A fitted model's guesses for possibly hypothetical materials.

AlTcV (space group P-3m1, #164)
functional: ML-r²SCAN
unsigned degree of spin polarisation at E_F: 1 %

C30H18S4O6 (space group P1, #1)
functional: ML-r2SCAN+SOC
spin-orbit-induced spin splitting in the valence band: 0.0 meV